Surrogate-model predictions

{"compound": "film of cubic YAg(111) on cubic LaB6(111)", "method": "ML-r2SCAN+rVV10", "work of separation per unit area [J/m^2]": 1.8}
{"compound": "film of hexagonal Zr5Al3C(10-10) on cubic NbO(100)", "method": "ML-r2SCAN+rVV10", "work of separation per unit area [J/m^2]": 3.3}
{"compound": "In(101) on top of YB2(10−11)", "method": "ML-r2SCAN+rVV10", "remark": "this method has passed no lab check, and failed one on pairs that react", "interface separation energy [J/m^2]": 1.9}
{"compound": "film of tetragonal RbN3(112) on tetragonal BaTiO3(100)", "method": "ML-r2SCAN+rVV10", "work of separation per unit area [J/m^2]": 0.7}
{"compound": "AgMg(110) on BeO(11−20) (wurtzite structure)", "method": "ML-r2SCAN+rVV10", "remark": "this method failed a lab check: a work of adhesion's change between two substrates", "interface separation energy [J/m^2]": 0.5}
{"compound": "film of cubic Cr3Si(111) on cubic RbCl(100)", "method": "ML-r2SCAN+rVV10", "remark": "this method failed a lab check: work of separation", "work of separation per unit area [J/m^2]": 0.6}
{"compound": "Pm-3m TbHg(100) on Pbcn MgNb2O6(110)", "method": "ML-r2SCAN+rVV10", "remark": "this method failed a lab check: work of separation", "work of separation per unit area [J/m^2]": 2.5}
{"compound": "film of tetragonal Mo2B(001) on hexagonal WSe2(0001)", "method": "ML-r2SCAN+rVV10", "remark": "this method failed a lab check: work of separation", "work of separation per unit area [J/m^2]": 1.5}
{"compound": "film of trigonal Co2AlSi2(0001) on cubic Na2Te(111)", "method": "ML-r2SCAN+rVV10", "remark": "this method failed a lab check: work of separation", "work of separation per unit area [J/m^2]": 0.5}
{"compound": "Ca(001) on top of SrMoO4(001)", "method": "ML-r2SCAN+rVV10", "remark": "this method failed a lab check: a work of adhesion's change between two substrates", "interface separation energy [J/m^2]": 1.1}
{"compound": "film of cubic TbAs(100) on cubic MgAu(111)", "method": "ML-r2SCAN+rVV10", "work of separation per unit area [J/m^2]": 1.3}
{"compound": "film of hexagonal ZrB2(10-11) on tetragonal Ni3P(110)", "method": "ML-r2SCAN+rVV10", "work of separation per unit area [J/m^2]": 3.1}